Surrogate-model predictions

| Crystal | Space group | Case | Functional | E_bind (Fermi level at the conduction band minimum, energy released on pairing) [eV] |
|---|---|---|---|---|
| 2H-molybdenum disulfide | No. 194 | Cl–Sr complex (Cl_S–Sr_Mo) | estimated HSE06 | 0.94 |